Surrogate-model predictions

When gallium-site indium complexed with a gallium vacancy defect in α-gallium nitride is calculated with estimated HSE06 (remark: shallow levels aren't counted), the (-/2-) CTL above the VBM is 1.85 eV. When beryllium diffusing interstitially in carbon in Fd3̄m (diamond-cubic, charge state +2) is calculated with estimated r2SCAN, the migration barrier is 1.12 eV. When a nitrogen vacancy defect complexed with interstitial chlorine in w-aluminum nitride is calculated with estimated HSE06 (remark: shallow levels aren't counted), the (-/2-) CTL above the VBM is 5.11 eV. When hafnium-site cadmium complexed with hafnium-site lutetium in polar orthorhombic hafnium oxide in Pca2₁ is calculated with ML-estimated HSE06 (remark: shallow levels aren't counted), the (+/0) CTL above the VBM is 0.54 eV. We ran surrogate r2SCAN on vacancy-mediated vanadium diffusion on the carbon sublattice in silicon carbide in F4̄3m (3C, charge state -1) and found that its migration barrier is 4.92 eV. We ran ML-estimated HSE06 on lanthanum-site carbon complexed with lanthanum-site niobium in hexagonal lanthanum oxide in P3̄m1 and found that its binding energy for C_{La}′′′ + Nb_{La}× -> (C_{La}-Nb_{La})′′′ (isolated defects minus complex) is 1.5 eV. When yttrium-site cadmium complexed with interstitial sodium in cubic yttrium oxide is calculated with ML-predicted HSE06, the binding energy for Cd_{Y}• + Naᵢ• -> (Cd_{Y}-Naᵢ)•• (isolated defects minus complex) is 0.17 eV. We ran estimated HSE06 on silicon-site carbon complexed with germanium-site vanadium in zincblende SiGe in F4̄3m (long-range-ordered alloy) and found that its binding energy for C_{Si}× + vanadium_{Ge}′ -> (C_{Si}-vanadium_{Ge})′ (isolated defects minus complex) is 0.34 eV. We ran ML-predicted HSE06 on silicon-site tantalum complexed with silicon-site yttrium in beta-silicon nitride (remark: shallow levels aren't counted) and found that its (0/-) CTL above the VBM is 4.3 eV. We ran surrogate r2SCAN on P migration by the vacancy mechanism in Ta in Im-3m (bcc, on Ta's site, paired with a vacancy of Ta) and found that its migration barrier is 1.1 eV. When interstitial Be next to interstitial K in zinc-blende GaP in F-43m is calculated with surrogate HSE06, the binding energy for Beᵢ•• + Kᵢ• -> (Beᵢ-Kᵢ)••• (isolated defects minus complex) is -0.59 eV. When titanium-site germanium complexed with a strontium vacancy defect in antiferrodistortive strontium titanate is calculated with surrogate HSE06, the binding energy for Fermi level at the conduction band minimum (isolated defects minus complex) is -0.16 eV. We ran ML-predicted HSE06 on Y on Ga's site next to a vacancy of Ga in zinc-blende GaSb in F-43m and found that its binding energy for Fermi level in the middle of the gap (isolated defects minus complex) is 0.3 eV. We ran ML-HSE06 on v_{O}-mediated As_{O} diffusion in lithium tantalate in R3c (rhombohedral, charge state -1) and found that its migration barrier is 3.51 eV. When a palladium substitutional complexed with interstitial copper in diamond cubic silicon is calculated with estimated HSE06, the binding energy for Fermi level at the valence band maximum (isolated defects minus complex) is 0.09 eV. We ran ML-predicted HSE06 on molybdenum-site zirconium complexed with interstitial hydrogen in 2H-molybdenum disulfide in P6₃/mmc and found that its binding energy for Zr_{Mo}′′ + Hᵢ• -> (Zr_{Mo}-Hᵢ)′ (isolated defects minus complex) is 1.09 eV. When oxygen-site carbon complexed with germanium-site tantalum in alpha-quartz germanium dioxide in P3₁21 is calculated with surrogate HSE06, the binding energy for C_{O}•• + Ta_{Ge}• -> (C_{O}-Ta_{Ge})••• (isolated defects minus complex) is -1.04 eV. When a lanthanum vacancy defect complexed with interstitial chlorine in rhombohedral lanthanum aluminate is calculated with ML-HSE06 (remark: shallow levels aren't counted), the (0/-) CTL below the CBM is 4.23 eV. We ran ML-predicted HSE06 on aluminum diffusing interstitially in zirconia in P2₁/c (monoclinic, charge state +1) and found that its migration barrier is 2.44 eV. We ran ML-predicted HSE06 on an aluminum interstitial complexed with interstitial fluorine in α-alumina (remark: shallow levels aren't counted) and found that its (3+/2+) CTL above the VBM is 0.33 eV. When indium-site niobium complexed with indium-site tantalum in zincblende indium phosphide in F4̄3m is calculated with estimated HSE06, the binding energy for neutral defects (isolated defects minus complex) is 0.27 eV. We ran ML-HSE06 on boron diffusing interstitially in zinc telluride in F4̄3m (zinc-blende, charge state +3) and found that its migration barrier is 1.03 eV. We ran ML-HSE06 on indium-site gallium complexed with interstitial iron in bixbyite indium oxide in Ia3̄ (remark: shallow levels aren't counted) and found that its (2+/+) CTL above the VBM is 1.98 eV. When zirconium-site gallium complexed with interstitial sodium in HZO in Pc (long-range-ordered alloy) is calculated with ML-HSE06, the binding energy for Ga_{Zr}× + Naᵢ• -> (Ga_{Zr}-Naᵢ)• (isolated defects minus complex) is 0.45 eV. We ran ML-estimated r2SCAN on oxygen diffusing interstitially in aluminum in Fm3̄m (fcc) and found that its migration barrier is 1.05 eV. We ran surrogate HSE06 on Sn on Ge's site next to interstitial C in diamond-cubic Ge in Fd-3m and found that its binding energy for Fermi level at the conduction band minimum (isolated defects minus complex) is 0.16 eV. We ran ML-HSE06 on zirconium-site zinc complexed with a silicon vacancy defect in zirconium silicate in I4₁/amd (remark: shallow levels aren't counted) and found that its (2-/3-) CTL above the VBM is 2.92 eV. When zinc-site silver complexed with interstitial vanadium in B4 zinc oxide is calculated with ML-predicted HSE06, the binding energy for Ag_{Zn}′ + vanadiumᵢ••• -> (Ag_{Zn}-vanadiumᵢ)•• (isolated defects minus complex) is 2.18 eV. When interstitial lithium complexed with interstitial vanadium in zincblende gallium arsenide in F4̄3m is calculated with ML-estimated HSE06, the binding energy for Liᵢ• + vanadiumᵢ• -> (Liᵢ-vanadiumᵢ)•• (isolated defects minus complex) is -0.07 eV. When Mg on In's site next to Sr on Ga's site in InGaZnO4 in P2/m (an ordered alloy) is calculated with surrogate HSE06, the binding energy for Mg_{In}′ + Sr_{Ga}′ -> (Mg_{In}-Sr_{Ga})′′ (isolated defects minus complex) is -0.23 eV. When v_{O}-mediated S_{O} diffusion in tin dioxide in P4₂/mnm (rutile, charge state 0) is calculated with ML-r2SCAN, the migration barrier is 2.99 eV. When molybdenum diffusing interstitially in aluminum arsenide in F4̄3m (zinc-blende, charge state 0) is calculated with ML-estimated r2SCAN, the migration barrier is 1.44 eV.